crystal, symmetry, case, functional, remark, result
BPO₄ (boron phosphate), P3₁21, native boron interstitial, ML-DD-RSH-CAM, further charges may be stable, acceptor ionization energy (0/−) 7.5 eV
"P63/mmc Ru(0001) on F-43m ZnSe(111)B, fit 3", -, -, ML-r2SCAN+rVV10 with HSE06 band edges, this method failed a lab check, ΦBn 1.1 eV